# Approximate values from a learned model for materials that may not exist

Na3Be2ZnP3 [Cmcm] / ML-r²SCAN+rVV10 / shear modulus: 36 GPa